ML-PBEsol gives ScSnSe [Pnma] an estimated E$_{gap}$ of 0.0 eV.
ML-r2SCAN+rVV10 gives Ca2BiI [C2/c] an estimated E$_{gap}$ of 1.3 eV.